Approximate values from a learned model for known or invented materials

According to ML-DFT (r2SCAN), ordered ZnTe0.875S0.125 in F-43m (300 K) has a heat-capacity-weighted anharmonic phonon linewidth as a percentage of frequency of 1.20. According to ML-DFT (r2SCAN), Ba3Ti2O9 in R-3c (at 300 K) has a heat-capacity-weighted anharmonic phonon linewidth as a percentage of frequency of 4.12.